Estimates, from a fitted model

# ML-estimated atomic volume Ω [Å³]; ML-estimated thermal conductivity [W/(cm K)]
cesium rubidium iron oxide Cs₂Rb₄Fe₂O₅ 23.2, 0.0092
Ta₀.₃CoH₇C₆N₁.₇ClO₃ (P2₁/c) 11.56, 0.0224
KSrAlF6 14.57, 0.0211
ordered Ba₀.₅Sr₀.₅As 33.0, 0.0134
lanthanum molybdenum sulfide La₂Mo₄S₁₅ 23.7, 0.0134
calcium niobium iron oxide Ca₂NbFeO₆ 11.67, 0.0312
CeNdBiS₃Br₃ 27.1, 0.0061
BaGeAs₂O₈ 13.90, 0.0366
platinum telluride Pt₅Te₄ 21.0, 0.180
Rb2MoH4O6 14.59, 0.0106
LaTeIO₄ 18.99, 0.0157
gallium iron fluoride GaFeF₆ 12.21, 0.0496
H₈C₅Se₂N₂O₅F₆ 11.20, 0.0114
lithium nickel sulfide LiNiS₂ 16.13, 0.0456
Cs₂SbI₆ 45.5, 0.00347
nickel magnesium oxide Ni₀.₁₁Mg₀.₈₉O 9.33, 0.132
GdH₅Al₄SK₂O₇ 13.78, 0.0202
Rb₆Ge₂S₇ 31.2, 0.0089
Sr3LaCoO6 14.60, 0.0145
NaCaP₂HO₇ 12.13, 0.0161
Sc₅O₄(TeO₃)₂Br₃ 16.96, 0.0219
Hf3InPt6Br39 31.1, 0.0077
barium yttrium molybdenum sulfide Ba₂YMoS₆ 24.3, 0.0083
indium aluminum phosphide In₀.₉₄Al₀.₀₆P 25.1, 0.177
strontium lithium magnesium silicide SrLi₂Mg₂Si₂ 21.2, 0.0225
CePt3 17.79, 0.051
SbH8I6N2 22.3, 0.0104
lanthanum zinc copper sulfide La₄ZnCu₆S₁₀ 19.55, 0.0086
Nb₁₁Co₄ intermetallic 16.05, 0.201
Cs2Hf3OF12 15.52, 0.0124
C₄SI₄O₂ (C2/c) 26.3, 0.0142
LiRbSiS3 24.3, 0.0113